At the ML-r2SCAN meta-GGA level, a-Al2O3 covered by crystalline Ti3Zn, with 2 interfacial O atoms per nm² (remark: a learned potential made the glass; this method failed a lab check) shows a metal gate effective work function of 3.75 eV.

According to ML-r2SCAN with HSE06's shift, amorphous In0.45Zn0.32Y0.23O1.34 (remark: a learned potential made the glass; this method failed a lab check) has an estimated optical band gap (Tauc) of 2.54 eV.

According to ML-r2SCAN+rVV10, Nd2GeBr2 (space group P-3m1) has a directionally averaged lattice thermal conductivity κ_l at 300 K for a monoisotopic composition (Peierls–Boltzmann equation, r2SCAN) of 4.8 W/mK.

At the ML-r2SCAN+rVV10 level, amorphous Ag7As21In28Te44 (remark: a learned potential made the glass) shows an elastic modulus (E) of 30.3 GPa.

At the ML-r2SCAN meta-GGA level, a film of Mo2N on 6H-SiC (000-1) shows a specific interface energy γ_i of 1.10 J/m².

According to ML-HSE06 + SOC, In0.125Al0.3125Ga0.5625N/In0.375Ga0.625N on In0.125Ga0.875N(0001) (remark: this method failed a lab check) has a valence band discontinuity ΔE_v (positive if higher in In0.125Al0.3125Ga0.5625N) of -0.41 eV.

According to ML-r2SCAN+U, Cu5CoIn6Pd13 (space group Amm2) has an estimated E_g of 0.00 eV.

According to ML-r2SCAN meta-GGA, Ti5Be2B8 (space group Amm2) has an enthalpy of formation of -0.93 eV/atom.

According to ML-r2SCAN meta-GGA, amorphous Si0.42Sr0.38La0.1Mg0.1O1.47 (remark: a learned potential made the glass) has an estimated band gap including tail states of 4.25 eV.

According to ML-r2SCAN+U, NbMoO2Br4 (space group C2/c) (remark: without LO-TO splitting) has a highest-frequency Γ mode without LO–TO splitting of 690 cm-1.

At the ML-r2SCAN+rVV10 level, cubic ZrRh3 (100)/anti-Ruddlesden-Popper Ca4P2O (001) (remark: this method failed a lab check) shows an ideal work of separation (W_sep) of 2.19 J/m².

At the ML-r2SCAN+rVV10 with HSE06 band edges level, P-4m2 AlGaAs2(100) [zincblende (110)] on Fd-3m Ge(111) shows a valence band discontinuity ΔE_v (positive if higher in AlGaAs2) of -0.94 eV.

At the ML-r2SCAN+rVV10 with HSE06 band edges level, Fm-3m ScN(100) on I41/a CaZnF4(001) shows a valence band discontinuity ΔE_v (positive if higher in ScN) of 5.44 eV.

According to ML-r2SCAN meta-GGA, Zr3Ti2Ga3 (space group Immm) has a free-carrier plasma frequency of 2.48 eV.

According to ML-r2SCAN+rVV10 with HSE06 band edges, a tetragonal Sm2O2Te (103)/cubic Cu3NbSe4 (100) heterostructure (remark: 4f levels left out) has a valence band discontinuity ΔE_v (positive if higher in Sm2O2Te) of 1.01 eV.

At the ML model of the study of adsorption in HSE06+D4 (starting from r2SCAN's structures) level, the (100) surface of LiCoV4O8 (space group F-43m) shows a H* adsorption energy ΔE_ads (hybrid DFT, HSE06+D4) of -0.38 eV.